Approximate values from a learned model for real and hypothetical materials:

With an ML model of an optimally tuned hybrid with spin-orbit coupling, we obtain for Ca2BiScO6 (P21/c) an estimated band gap of 4.46 eV.
Calculations on Ba(SH)I (P63mc) with ML-HSE06 yield an estimated band gap of 4.76 eV.
With ML-HSE06, we obtain for TlScS2 (R-3m) an estimated band gap of 1.47 eV.
With ML-HSE06, we obtain for Mn2UTaO8 (P21/c) an estimated band gap of 1.90 eV.
With ML-HSE06, we obtain for Sr3Ca2Mo3W2N10 (P-3m1) an estimated band gap of 0.06 eV.
With ML-HSE06, we obtain for CrTa2Se2S4 (R3m) an estimated band gap of 0.00 eV.
With ML-HSE06, we obtain for Ga2SbAs3 (Cmc21) an estimated band gap of 0.89 eV.
Calculations on Ca3In2As4 (Pnnm) with ML-HSE06 yield an estimated band gap of 0.98 eV.
With ML-HSE06, we obtain for Rb2NiO2 (I4/mmm) an estimated band gap of 4.10 eV.
Calculations on Tl5Nb2S4Cl9 (Immm) with ML-HSE06 yield an estimated band gap of 2.39 eV.
With ML-HSE06, we obtain for Mg4ThS6 (C2/m) an estimated band gap of 3.23 eV.
With an ML model of an optimally tuned hybrid with spin-orbit coupling, we obtain for Cu2MgSiS4 (Pmn21) an estimated band gap of 3.50 eV.
With ML-HSE06, we obtain for IrH2Br6 (C2/c) an estimated band gap of 0.64 eV.
Calculations on Cu4MnTe4 (I-42m) with ML-HSE06 yield an estimated band gap of 0.00 eV.
Calculations on Nb2O5 (I4/mmm) with ML-HSE06 yield an estimated band gap of 2.73 eV.
With ML-HSE06, we obtain for HfZrAs2Se2 (Imm2) an estimated band gap of 0.00 eV.
Calculations on In11Fe20TcO48 (F222) with ML-HSE06 yield an estimated band gap of 1.74 eV.
With ML-HSE06, we obtain for HgBe7Te8 (Pm) an estimated band gap of 1.94 eV.
Calculations on Sn6GeF16 (C2/c) with ML-HSE06 yield an estimated band gap of 4.81 eV.
Calculations on TlLiZrTe3 (P21/m) with ML-HSE06 yield an estimated band gap of 0.70 eV.
With ML-HSE06, we obtain for Lu2SrHfTe6 (P-31m) an estimated band gap of 1.37 eV.
With ML-DD-RSH-CAM with spin-orbit coupling, we obtain for Ba3Sr21Cl16F32 (C2) an estimated band gap of 9.65 eV.
With ML-HSE06, we obtain for MnTi4Se8 (C2/m) an estimated band gap of 0.00 eV.
With ML-HSE06, we obtain for ScAg3Te3 (R-3) an estimated band gap of 1.41 eV.